Machine-learning estimates, not calculations

crystal	functional	remark	result
cubic ScAs(100) on a tetragonal BaWO$_{4}$(112) substrate	estimated r2SCAN+rVV10	this method failed a lab check: work of separation	work of interfacial separation 0.82 J/m2
WC-type ZrTe(10$\bar{1}$1) on a trigonal GeO$_{2}$(10$\bar{1}$0) substrate	estimated r2SCAN+rVV10	this method failed a lab check: work of separation	work of interfacial separation 3.34 J/m2
CsCl-type TiTc(100) on a ζ-Fe2N-type W$_{2}$C(010) substrate	estimated r2SCAN+rVV10	-	work of interfacial separation 5.52 J/m2
P42/mnm RuO2(101) on Fm-3m NbN(100)	estimated r2SCAN+rVV10	-	work of interfacial separation 2.74 J/m2
F-43m GaSb(100) on I-42d MgSiAs2(101)	estimated r2SCAN+rVV10	-	work of interfacial separation 1.1 J/m2
hexagonal NbN(10$\bar{1}$0) on a rhombohedral AgScO$_{2}$(01$\bar{1}$2) substrate	estimated r2SCAN+rVV10	this method failed a lab check: work of separation	work of interfacial separation 1.05 J/m2
cubic Rb$_{2}$O(111) on a B3 BeTe(111)B substrate	estimated r2SCAN+rVV10	-	work of interfacial separation 1.21 J/m2
tetragonal Zr$_{3}$GeO$_{8}$(001) on a tetragonal BaS$_{3}$(001) substrate	estimated r2SCAN+rVV10	-	work of interfacial separation 0.56 J/m2
NaCl-type TbAs(100) on a tetragonal Ba$_{2}$CaWO$_{6}$(110) substrate	estimated r2SCAN+rVV10	this method failed a lab check: work of separation	work of interfacial separation 1.46 J/m2
TaN(10$\bar{1}$0) (P$\bar{6}$m2) on a cubic MgS(100) substrate	estimated r2SCAN+rVV10	this method failed a lab check: work of separation	work of interfacial separation 0.41 J/m2
body-centered cubic Nb(110) on a monoclinic Gd$_{3}$BiO$_{3}$(100) substrate	estimated r2SCAN+rVV10	this method failed a lab check: work of separation	work of interfacial separation 2.68 J/m2
hexagonal AuSn(10$\bar{1}$1) on a cubic CsH(100) substrate	estimated r2SCAN+rVV10	this method failed a lab check: work of separation	work of interfacial separation 0.87 J/m2
Pm-3m FeNi3(110) on P2/c ZnWO4(010)	estimated r2SCAN+rVV10	this method failed a lab check: work of separation	work of interfacial separation 1.45 J/m2
face-centered cubic Pb(100) on a cubic LaRu$_{2}$(110) substrate	estimated r2SCAN+rVV10	-	work of interfacial separation 2.08 J/m2
hexagonal LaZn$_{5}$(11$\bar{2}$1) on a body-centered cubic V(110) substrate	estimated r2SCAN+rVV10	-	work of interfacial separation 3.21 J/m2
orthorhombic AlGaN$_{2}$(010) [wurtzite (10-10)] on an orthorhombic SrCaSi(001) substrate	estimated r2SCAN+rVV10	-	work of interfacial separation 1.55 J/m2
tetragonal NbPd$_{3}$(112) on a hexagonal Ta$_{4}$AlC$_{3}$(0001) substrate	estimated r2SCAN+rVV10	-	work of interfacial separation 4.55 J/m2
hexagonal LiPd(10$\bar{1}$1) on a tetragonal CuGaSe$_{2}$(101) substrate	estimated r2SCAN+rVV10	this method failed a lab check: work of separation	work of interfacial separation 1.62 J/m2
cubic AcH$_{2}$(110) on a hexagonal BaAgSb(10$\bar{1}$0) substrate	estimated r2SCAN+rVV10	this method failed a lab check: work of separation	work of interfacial separation 0.69 J/m2
L12 VRh$_{3}$(110) on a cubic CsH(100) substrate	estimated r2SCAN+rVV10	this method failed a lab check: work of separation	work of interfacial separation 1.52 J/m2
Sn(100)/Cu$_{2}$O(111) (cuprite type) interface	estimated r2SCAN+rVV10	this method failed a lab check: a work of adhesion's change between two substrates	work of separation (WoS) 1.26 J/m2
monoclinic ZrS$_{3}$(001) on a rhombohedral ZnSnF$_{6}$(01$\bar{1}$2) substrate	estimated r2SCAN+rVV10	-	work of interfacial separation 0.18 J/m2
cubic Ba$_{3}$SnO(110) on a cubic perovskite SrMnO$_{3}$(100) substrate	estimated r2SCAN+rVV10	this method failed a lab check: work of separation	work of interfacial separation 2 J/m2
cubic TiN(100) on a trigonal Pr$_{2}$O$_{2}$Se(0001) substrate	estimated r2SCAN+rVV10	this method failed a lab check: work of separation	work of interfacial separation 1.03 J/m2